Surrogate-model predictions

With ML-HSE06 hybrid DFT, we obtain for a complex of a Zr-for-La substitution and an As-for-La substitution in hexagonal lanthanum(III) oxide a binding energy (positive if they attract) (As_La(-2) + Zr_La(+1) → As_La–Zr_La(-1)) of 0.63 eV.

With ML-predicted HSE06 hybrid DFT, we obtain for a complex of an interstitial Be atom and a Ti-for-Si substitution in β-trisilicon tetranitride a binding energy (positive if they attract) (Ti_Si(0) + Be_i(+2) → Ti_Si–Be_i(+2)) of 0.36 eV.